Calculated results with some random noise added

approximate r2SCAN gives P_i in charge state +5 in Al2O3 [R-3c] (corundum) (remark: r2SCAN's barrier changed by +0.91 eV from the smaller supercell to the larger, so it may not be converged in the cell's size) a kinetic barrier to long-range diffusion (in all three dimensions) of 3.43 eV.